Machine-learning estimates, not calculations

When the P_O-Ti_Hf complex in monoclinic HfO2 is calculated with surrogate HSE06 (remark: shallow levels aren't counted), the transition level above valence band (-2/-3) is 5.65 eV.